1. CaAlCrRuO6 [P2/c]: ML-DFT-r2SCAN saturation magnetic polarisation J_s 0.00 T
2. RhRuPO6 [P-31c]: ML-DFT-r2SCAN saturation magnetic polarisation J_s 0.06 T